ML-r²SCAN shifted to the HSE06 gap predicts that Hf2Ru4Sn4Ti [I-42m, #121] has an ordinary-ray index of refraction at a wavelength of 589 nm of 5.5.